4H-SiC covered by a-Zr₀.₈Y₀.₂O₁.₆₃N₀.₁₈
functional: ML-r²SCAN with hybrid band edges
remark: a learned potential made the glass; this method failed a lab check
electron barrier height: 0.07 eV

4H-SiC covered by a-Ta₀.₆Ga₀.₄O₂.₁
functional: ML-r²SCAN with hybrid band edges
remark: a learned potential made the glass; this method failed a lab check
electron barrier height: 0.49 eV

1L-MoS₂ covered by a-Ca₀.₉Zr₀.₁O₁.₁
functional: ML-r²SCAN with hybrid band edges
remark: a learned potential made the glass; this method failed a lab check
electron barrier height: 3.16 eV

4H-SiC covered by a-Ga₂Ge₂O₇
functional: ML-r²SCAN with hybrid band edges
remark: a learned potential made the glass; this method failed a lab check
electron barrier height: -0.53 eV

InSb covered by a-Ta₀.₇Ca₀.₃O₁.₂₅P₀.₅₃
functional: ML-r²SCAN with hybrid band edges
remark: a learned potential made the glass; this method failed a lab check
electron barrier height: 2.38 eV

4H-SiC covered by a-Nb₀.₇Ti₀.₃O₂.₃₅
functional: ML-r²SCAN with hybrid band edges
remark: a learned potential made the glass; this method failed a lab check
electron barrier height: -0.22 eV

amorphous Zr0.9Sc0.1O1.95 on 4H-SiC
functional: ML-r²SCAN with hybrid band edges
remark: a learned potential made the glass; this method failed a lab check
electron barrier height: 0.32 eV

4H-SiC covered by a-Ti₀.₆B₀.₄O₁.₃₁N₀.₃₃
functional: ML-r²SCAN with hybrid band edges
remark: a learned potential made the glass; this method failed a lab check
electron barrier height: -0.20 eV

4H-SiC covered by a-Er₂Sn₂O₇
functional: ML-r²SCAN with hybrid band edges
remark: a learned potential made the glass; this method failed a lab check; 4f levels left out
electron barrier height: -1.12 eV

InSb covered by a-Ti₀.₉B₀.₁O₁.₉₅
functional: ML-r²SCAN with hybrid band edges
remark: a learned potential made the glass; this method failed a lab check
electron barrier height: 1.76 eV

4H-SiC covered by a-Ge₀.₆B₀.₄O₁.₈
functional: ML-r²SCAN with hybrid band edges
remark: a learned potential made the glass; this method failed a lab check
electron barrier height: 1.13 eV

amorphous Hf1O1.71N0.19 on Ga2AsP
functional: ML-r²SCAN with hybrid band edges
remark: a learned potential made the glass; this method failed a lab check
electron barrier height: 1.46 eV

GaSb covered by a-Si₀.₆La₀.₄O₁.₈
functional: ML-r²SCAN with hybrid band edges
remark: a learned potential made the glass; this method failed a lab check
electron barrier height: 3.19 eV

InAlAs₂ covered by a-La₀.₉Al₀.₁O₀.₉₁N₀.₃₉
functional: ML-r²SCAN with hybrid band edges
remark: a learned potential made the glass; this method failed a lab check
electron barrier height: 1.04 eV

GaN covered by a-Ti₀.₆Sc₀.₄O₁.₈
functional: ML-r²SCAN with hybrid band edges
remark: a learned potential made the glass; this method failed a lab check
electron barrier height: 0.90 eV

1L-MoS₂ covered by a-Ta₀.₈B₀.₂O₂.₃
functional: ML-r²SCAN with hybrid band edges
remark: a learned potential made the glass; this method failed a lab check
electron barrier height: 1.14 eV

4H-SiC covered by a-Rh₀.₉Y₀.₁O₀.₉₁N₀.₃₉
functional: ML-r²SCAN with hybrid band edges
remark: a learned potential made the glass; this method failed a lab check
electron barrier height: -0.44 eV

amorphous Al0.9Be0.1O1.24N0.14 on 4H-SiC
functional: ML-r²SCAN with hybrid band edges
remark: a learned potential made the glass; this method failed a lab check
electron barrier height: 0.88 eV

Si covered by a-Mg₀.₇Zr₀.₃O₁.₃
functional: ML-r²SCAN with hybrid band edges
remark: a learned potential made the glass; this method failed a lab check
electron barrier height: 1.61 eV

amorphous Be0.6Ti0.4O1.4 on Ga2AsSb
functional: ML-r²SCAN with hybrid band edges
remark: a learned potential made the glass; this method failed a lab check
electron barrier height: 1.50 eV

4H-SiC covered by a-Ge₀.₉Zr₀.₁O₁.₂₂N₀.₅₂
functional: ML-r²SCAN with hybrid band edges
remark: a learned potential made the glass; this method failed a lab check
electron barrier height: -0.12 eV

4H-SiC covered by a-Ta₀.₈Sn₀.₂O₂.₄
functional: ML-r²SCAN with hybrid band edges
remark: a learned potential made the glass; this method failed a lab check
electron barrier height: 0.23 eV

amorphous Mg0.8Ge0.2O1.2 on Si
functional: ML-r²SCAN with hybrid band edges
remark: a learned potential made the glass; this method failed a lab check
electron barrier height: 1.10 eV

1L-WS₂ covered by a-Hf₀.₆P₀.₄O₁.₆N₀.₄
functional: ML-r²SCAN with hybrid band edges
remark: a learned potential made the glass; this method failed a lab check
electron barrier height: 1.86 eV